Machine-learned estimates follow: all values approximate what the named method would give, and none is a calculation or measurement. Some random noise has been added.

For a system consisting of an interstitial Sc atom in the first coordination shell of one Zr atom in place of a host Ti atom in anatase TiO2 (remark: all defects neutral), the ML-predicted HSE06 pair binding energy is 0.4 eV.
For the binding energy (cost of moving the two defects far apart, all species neutral) of the nearest-neighbour configuration of the Mo_i defect and an interstitial Sc atom in monoclinic HfO2, ML-predicted HSE06 yields -0.07 eV.
We consider the first-neighbour pair formed by the Cu_i defect and interstitial Co in ZnS (remark: all defects neutral), for which the ML-predicted HSE06 pairwise binding energy is about 1.15 eV.
We report the ML-predicted HSE06 binding energy (neutral pair relative to its separate neutral parts, positive if bound) for interstitial Li in the first coordination shell of a single Ru atom replacing Si in SiC (F-43m) as 2.04 eV.
The pair binding energy (energy of the isolated neutral defects minus that of the neutral pair) for a complex of Ni on the Ti sublattice and the Na-on-Ti substitution at nearest-neighbour separation in anatase TiO2, according to ML-predicted HSE06, is about 0.18 eV.
The table lists the ML-predicted HSE06 binding energy (cost of moving the two defects far apart, all species neutral) for zinc-blende InP in which a vacant P site has captured the Cu_i defect as 1.63 eV.
We consider Sc2O3 (Ia-3) containing a vacancy on the Sc sublattice and an extra Au atom between lattice sites as nearest neighbours, for which the ML-predicted HSE06 binding energy (drop in energy from two distant neutral defects to one neutral pair) is about 6.18 eV.
For the association energy (energy released on pairing, with all species neutral) of Ca on the B sublattice in the first coordination shell of the Mo_i defect in BN (F-43m), ML-predicted HSE06 yields about 5.77 eV.
The entry for the nearest-neighbour pair of a single Al interstitial and As occupying one Ga site in Ga2O3 (C2/m) records the ML-predicted HSE06 pair binding strength (energy by which the neutral pair lies below its separate neutral constituents) as about 1.13 eV.
In this work, the pairwise binding energy for interstitial S immediately neighbouring a vacancy on the F sublattice in CaF2 (Fm-3m) (remark: all defects neutral) at the ML-predicted HSE06 level is 5.9 eV.
ML-predicted HSE06 puts the pair binding energy (neutral charge states, negative if unbound) for a complex of Br substituting for Se and one Pt atom in place of a host W atom at nearest-neighbour separation in monolayer WSe2 at about 2.4 eV.
Note that the ML-predicted HSE06 complex binding energy (sum of the two neutral formation energies minus that of the neutral pair) for a defect pair in CeO2 with Ta at a site normally held by Ce next to a vacant Ce site is about 1.9 eV.
ML-predicted HSE06 | the 1NN complex of the H_S substitutional defect with the Bi_S substitutional defect in MoS2 (P63/mmc) (remark: all defects neutral) | pairwise binding energy | 0.9 eV
With exchange and correlation described by ML-predicted HSE06, the pair binding strength (energy by which the neutral pair lies below its separate neutral constituents) for a single Cu interstitial adjacent to the Ti-on-La substitution in hexagonal La2O3 is about 0.7 eV.
Checked the ML-predicted HSE06 defect-pair binding energy for Sb on the O sublattice adjacent to an interstitial Cu atom in BeO (remark: all defects neutral) and got 4.90 eV.
Turning to substitutional Ge on the Te site and an extra O atom on the monolayer on neighbouring sites in monolayer MoTe2, the ML-predicted HSE06 pair binding energy (energy of the isolated neutral defects minus that of the neutral pair) amounts to about 1.5 eV.
The pair dissociation energy (energy needed to split the neutral pair into isolated neutral defects) obtained with ML-predicted HSE06 for a defect pair in tetragonal SrTiO3 with Mn at an interstitial site next to a single Ga atom replacing Ti is 2.9 eV.
